- a-ZrO2 with a crystalline Mo3TiN4 metal gate: ML-r²SCAN (remark: a learned potential made the glass) unrelaxed work of separation 2.19 J/m²
- a-HfSiO4 with a largely disordered Ta3Zr metal gate: ML-r²SCAN (remark: a learned potential made the glass) unrelaxed work of separation 2.90 J/m²